Output of a DFT surrogate for possibly hypothetical materials (not simulated directly).

Formula, Theory, Remark, Dens. [g/cc]
amorphous Zr88Fe12 oxynitride with 20% N, ML-r2SCAN+rVV10, a learned potential made the glass, 5.55